## Ba$_{3}$Au$_{2}$Sn$_{3}$ intermetallic (#63)
ML-DFT (r2SCAN) results
bandgap calculated with spin–orbit coupling (SOC): 0.0 eV